Crystal, Space group, Method, Result
Mg6Sc3Be2Zn4, F222, ML-DFT (r2SCAN), single-crystal elastic constant C33 102 GPa
Mg₂Sn₇Ge₅O₁₈, C2, ML-r2SCAN + spin-orbit coupling, conduction-band spin splitting 5.1 meV